# Neural-network predictions for real and hypothetical materials

compound  symmetry  system  theory  remark  result
a-Se₀.₅₅Ge₀.₃₆In₀.₀₆Si₀.₀₃  -  -  ML-r2SCAN with HSE06's shift  a learned potential made the glass; this method failed a lab check  estimated E_Tauc 1.08 eV
Cl-doped Ta at 700 K  -  -  ML-r2SCAN  -  GB segregation free energy -1.92 eV
Ba4PtTi2O10  Cmce  N on O's site  ML-r2SCAN with HSE06 band edges  further charges may be stable  (0/-1) CTL above the VBM 1.76 eV
KC₂H₃O₃ in bilayer form  -  -  ML-r2SCAN+rVV10  this method failed a lab check  separation work 0.223 J/m^2
HfGeO₄(112) with an Os(0001) overlayer  -  -  ML-r2SCAN+rVV10  this method failed a lab check  work of interfacial separation per unit area 2.09 J/m^2
MnZn₄NiPd₈Au₂  P4/mmm, #123  interchange of one Pd atom and one Zn atom, charge: 0  ML-r2SCAN  -  antisite pair formation energy (nearby sites) 0.38 eV
amorphous B53Al47 oxynitride with 11% N  -  -  ML-r2SCAN with HSE06's shift  a learned potential made the glass; this method failed a lab check  estimated E_Tauc 6.00 eV
ZnCd₆Ge₇Te₉Se₆  P1̄, #2  point defect Zr_Cd  ML-r2SCAN+rVV10 with HSE06 band edges  further charges may be stable  (0/-1) CTL above the VBM 1.12 eV
PdBi₂/single-layer BiOI junction  -  -  ML-r2SCAN+rVV10  -  work of separation without relaxation 0.29 J/m^2
BaPdAl₂ intermetallic  Fm3̄m, #225  (111)-oriented surface  ML-RPBE  -  *CO adsorption energy ΔE from RPBE -1.02 eV
AlFe3Zn12  P-6m2  (0001) surface  ML-r2SCAN  -  surface energy per unit area 1.06 J/m^2
tin  I4₁/amd, #141  single nickel impurity atom  ML-r2SCAN  -  enthalpy of dissolution of the solute from its elemental form 0.56 eV
La3Mg7In2  R-3m  -  ML-r2SCAN  -  compression modulus 42.4 GPa
Cu₂O(110) [Pn3̄m]/Ca₂Pt₃O₈(0001) [R3̄m] heterojunction  -  -  ML-r2SCAN+rVV10 with HSE06 band edges  -  barrier height for holes going from Cu₂O to Ca₂Pt₃O₈ 1.02 eV
a-Hf₀.₄₈La₀.₂₇Ti₀.₂₅Ox  -  -  ML-r2SCAN+rVV10  a learned potential made the glass  elastic modulus 116 GPa
β-Al₀.₇₅In₀.₂₅GaO₃/β-Al₀.₅In₀.₂₅Ga₁.₂₅O₃ heterojunction, (010) orientation, at the in-plane lattice constant of β-Al₀.₅In₀.₅GaO₃  -  -  an ML model of a dielectric-dependent hybrid + spin-orbit coupling  this method failed a lab check  barrier height for electrons going from β-Al₀.₇₅In₀.₂₅GaO₃ to β-Al₀.₅In₀.₂₅Ga₁.₂₅O₃ -0.27 eV
Ba₂Ca₂BiSbS  I4mm, #107  -  ML-r2SCAN+rVV10  -  electron band mass 0.253 m₀
cesium zinc lead antimonide (CsZnPbSb)  I4/mmm, #139  (112)-oriented surface  an ML model of the study of adsorption in HSE06 (starting from r2SCAN's structures)  -  HSE06-calculated hydrogen adsorption energy ΔE_H 0.10 eV
Cu₄GaSn intermetallic  Cmcm, #63  -  ML-r2SCAN  -  enthalpy of formation 0.01 eV per atom
Ba2V2Si4Sn2PdPt15  C2/m  -  ML-r2SCAN  -  plasma frequency ωp 2.22 eV
Te11H11AgN2O3S  P-1  -  ML-r2SCAN+rVV10  -  G 7.4 GPa
Rb₆Se₂Te(0001)  P3̄, #147  -  ML-r2SCAN+rVV10  -  ionisation energy 2.84 eV
amorphous Al50Si45Zr5 oxynitride with 64% N  -  -  ML-r2SCAN with HSE06's shift  a learned potential made the glass; this method failed a lab check  estimated E_Tauc 4.01 eV
VPd3 on 3C-SiC(110)  -  -  ML-r2SCAN with HSE06 band edges  this method failed a lab check  barrier height ΦBn 0.63 eV